Surrogate-model predictions

surrogate r²SCAN+rVV10 predicts that a WC(10-11)/LaCu2(0001) junction has a separation work of 3.41 J m-2. surrogate r²SCAN+rVV10 gives a TiSi2(111) [Fddd]/LaSb(100) junction a separation work of 1.37 J m-2. surrogate r²SCAN+rVV10 predicts that a ZnF2(100)/cubic C(100) junction has a separation work of 1.65 J m-2. surrogate r²SCAN+rVV10 predicts that I4/m Zr5Te4(100) on I-42d ZnGeAs2(110) (remark: this method failed a lab check: work of separation) has a separation work of 1.01 J m-2. surrogate r²SCAN+rVV10 gives Cmcm TiSi2(001) on P63/mcm Y5Ge3(10-10) a separation work of 2.33 J m-2. surrogate r²SCAN+rVV10 gives a Cu2GeTe3(010)/cubic CdSe(100) junction (remark: this method failed a lab check: work of separation) a separation work of 0.38 J m-2. surrogate r²SCAN+rVV10 gives the Sb(0001)–Ga-terminated Ti2GaC(0001) (211 MAX structure) interface (remark: this method has passed no lab check, and failed one on pairs that react) an ideal work of separation (W_sep) of 0.77 J m-2. surrogate r²SCAN+rVV10 predicts that Pm-3m AuZn(100) on Fd-3m PrPt2(110) has a separation work of 2.88 J m-2. surrogate r²SCAN+rVV10 gives a PaAs(100)/ScGe(001) junction a separation work of 1.46 J m-2. surrogate r²SCAN+rVV10 gives a TiSi2(001) [Cmcm]/Ag2BaSnS4(001) junction (remark: this method failed a lab check: work of separation) a separation work of 1.17 J m-2. surrogate r²SCAN+rVV10 gives a LaPd3(111)/Mo2C(101) junction a separation work of 2.87 J m-2. surrogate r²SCAN+rVV10 gives a Na2S(110)/LaInO3(100) junction a separation work of 0.83 J m-2.